Estimates for ideal, clean interfaces

[ML-estimated r2SCAN+rVV10] diyttrium carbide (0001) grown on yttrium chromite (110) (remark: this method failed a lab check: work of separation): work of separation = 2.81 J/m²